1. rhombohedral Cd4HgTe5 (space group R3m), substitutional In impurity at the Cd site (In_Cd), in the growth environment that most promotes this defect: ML-r2SCAN+rVV10 with HSE06 band edges (remark: further charges may be stable) formation energy with Fermi level at valence band top (charge -1) 2.17 eV